Estimates, from a fitted model

Each compound, then its ML-estimated band gap energy [electron volts]
K4Na2O6Se (P21/c, monoclinic) 3.82
WS1.9Se0.1 2.03
YC2N2 (P4/mbm) 4.58
CsNaSnS3 2.82
InAs0.27Sb0.73 0.12
Hf5O16Sr6 5.99
ordered Sr0.75Ca0.25Te 3.47
CuIn0.9Al0.1S2 1.59
Rb0.97K0.03CdSb 0.36
Cs2Sn0.9In0.1I5.91 1.21
NaFe(SeO3)2 2.57
K2Mn2S3 2.42
K3Tb(AsS4)2 2.24
AgBr0.13Cl0.87 2.95
FeSe0.9052S0.0578 0.80
NaNiS2 0.63